InₓGa₁₋ₓAs (x = 0.3125)/Al₀.₆₂₅Ga₀.₃₇₅As₀.₄₃₇₅P₀.₅₆₂₅ heterojunction, (001) orientation, at the in-plane lattice constant of GaAs₀.₈₇₅P₀.₁₂₅ | ML-HSE06 with spin–orbit coupling (remark: this method failed a lab check) | valence band step from the second layer to the first layer 0.72 eV
Ni₂₉Al₅P₅ (nickel aluminum phosphide) in Pmmm | ML-r2SCAN meta-GGA | G-modulus 96 GPa
FeCoNi₄ intermetallic in Pmmm, neutral point defect V_Ni, Ni-rich growth conditions | ML-r2SCAN meta-GGA | energy of formation 1.67 eV
Al₂Si₂O₇ in P2₁/c | ML-DD-r2SCANH with spin-orbit coupling | predicted energy gap 9.58 eV
Sr₂IrNbO₆ (strontium iridium niobium oxide) in C2/m, neutral point defect V_O, O-rich growth conditions | ML-r2SCAN meta-GGA | energy of formation 4.49 eV
Te₆₅Ge₂₆Si₉ glass | ML-r2SCAN meta-GGA (remark: a learned potential made the glass) | static dielectric constant 21.0
(112)-oriented Cs₂OsO₂F₄ surface in I4/mmm, from the bulk band edges | ML-HSE06 hybrid DFT | ionization energy 6.51 eV
AgOF in P-1 | ML-r2SCAN meta-GGA | hole effective mass m_h* 1.82 m_0
U3In14Cu20Au9 in Cmmm | ML-r2SCAN meta-GGA | resistivity ρ at 300 K 38.7 uOhm cm
LiCuMgSe₂ (lithium copper magnesium selenide) in P3m1 | ML-r2SCAN+D4 | G-modulus 30.5 GPa
amorphous Ga22Ge20Si16Te42 | an ML model of a learned potential | mass density (ρ) 4.85 g/cm³
Ca₂FeGaO₅ (calcium iron gallium oxide) in Ima2, neutral point defect V_Ca, Ca-rich growth conditions | ML-r2SCAN meta-GGA | energy of formation 7.44 eV
platinum containing dissolved zirconium at 600 kelvin | ML-r2SCAN meta-GGA | free energy of grain boundary segregation -0.18 eV
CaCuTeO₆ in C2 | ML-r2SCAN+U and HSE06 | static dielectric constant ε_0 10.7
La₂Ni₃RhGa₄ intermetallic in P-4m2, (112) slab | ML-r2SCAN meta-GGA | oxygen adsorption energy calculated with the r²SCAN functional -1.38 eV
Hf₅Bi₂₄Te₃Se₈ in C2/m | ML-r2SCAN+rVV10 | predicted energy gap 0.00 eV